# Machine-learning estimates for real and hypothetical materials (not calculations)

Within ML-HSE06 with spin-orbit coupling where it matters, averaged at 300 K, over all directions, tetragonal C12H18S6 (space group No. 123) is found to have a direction-averaged hole mass from HSE06 of 1.98 m0.